Machine-learning estimates, not calculations

Calculations on Se occupying one O site paired with substitutional Sn on the Hf site at nearest-neighbour distance in monoclinic HfO2 with ML-predicted HSE06 (remark: shallow levels aren't counted) yield a ε(0/-2) above the valence band maximum of 4.55 eV. Calculations on the first-neighbour pair formed by the Si_C substitutional defect and substitutional Mg on the Si site in 4H-SiC [P63mc] with ML-predicted HSE06 (remark: shallow levels aren't counted) yield a ε(0/-1) − E_V of 1.39 eV.